These notes report only estimates from a machine-learned model of what the named methods would give, not calculations or measurements. Some random noise has been added.

What does ML-predicted DFT-HSE06 give for the complex binding energy (neutral defects, > 0 is attractive) of the B–La complex (B_i–La_Si) in Si-I? 3.00 eV.
For the pairing energy (energy cost of separating the pair) for neutral pair from neutral constituents of substitutional Ba on the In site next to an O monovacancy (Ba$_\text{In}$–V$_\text{O}$) in bixbyite indium oxide, ML-predicted DFT-HSE06 yields 3.89 eV.
The table lists the ML-predicted DFT-HSE06 interstitial detachment energy (cost of moving the added interstitial far from the cluster, all species neutral) for W at an interstitial site attached to the vacancy-dopant cluster Mg3V in diamond-cubic germanium (Fd-3m, No. 227) as 2.1 eV.
Next is the Au (111)/RhSi (001) interface with S at an areal density of 3.7 nm^-2 (remark: this method has passed no lab check, and failed one on pairs that react), where ML-predicted r²SCAN+rVV10 puts the film-substrate work of separation (including relaxation, with the impurity remaining on the surface where it is more stable) at 0.77 J/m^2.
At the ML-predicted DFT-HSE06 level, the binding energy Eb for neutral pair from neutral constituents (positive if bound) for an Au(i)-Zn(i) pair in tetragonal HfSiO4 (I4_1/amd) is about 2.2 eV.
In ML-predicted DFT-HSE06, the binding energy for neutral pair from neutral constituents (positive = bound) associated with Br on S's site next to Cr on W's site in 2H-WS2 (P63/mmc) is 1.6 eV.
If ML-predicted DFT-HSE06 is used for Ag on Ge's site next to Ni on Ge's site in diamond-cubic Ge (Fd-3m), the resulting pair binding energy (> 0 is attractive) for neutral pair from neutral constituents is 0.2 eV.
The ML-predicted DFT-HSE06 binding energy (positive if they attract) (between neutral defects) for the Mn–C complex (Mn_i–C_O) in HfO2 (Pca21, #29) is about 4.98 eV.
Method: ML-predicted r²SCAN+rVV10; property: work of separation after relaxation; structure: Tl (0001) on Ti-terminated Ti2AlN (0001) with 3.0 S atoms per square nanometre between them (remark: this method has passed no lab check, and failed one on pairs that react); value: about 1.4 J/m^2.
The ML-predicted DFT-HSE06 prediction for the binding energy (positive if they attract) (between neutral defects) of Sc$_{\mathrm{Ge}}$-In$_{\mathrm{Ge}}$ in zinc-blende SiGe (ordered alloy structure) is 0.47 eV.
For a system consisting of an interstitial B atom trapped by the vacancy-dopant cluster Al2V in Ge, the ML-predicted DFT-HSE06 sequential binding energy (energy with which the preformed neutral cluster holds one further neutral interstitial) is about 5.3 eV.
With ML-predicted DFT-r2SCAN, the impurity-modified work of separation for the Rh (001)/PdCoO2 (01-12) boundary decorated with N impurities at 5.8e14 cm⁻² (remark: not checked against measurements) is 1.1 J/m^2.
For Pd (001) on baddeleyite-type HfO2 (111) with 10.3 atoms of H per square nanometre between them (remark: this method failed a lab check: a work of adhesion's change between two substrates), we find the ML-predicted r²SCAN+rVV10 relaxed interfacial work of separation to be about 1.0 J/m^2.
In this work, the binding energy (positive if they attract) (between neutral defects) for an As-for-O substitution neighboring a Pd interstitial defect in o-hafnia (Pca2₁) at the ML-predicted DFT-HSE06 level is about 3.88 eV.
What does ML-predicted DFT-HSE06 give for the pairing energy for neutral defects (isolated defects minus complex) of the Ta<sub>Ge</sub>–N<sub>i</sub> complex in diamond-cubic Ge? 2.8 eV.
Property: work of separation; system: Na (110) deposited over 1.67 ML of O on B-terminated TiB2 (0001) (remark: not checked against measurements); ML-predicted DFT-r2SCAN value: 2.8 J/m^2.
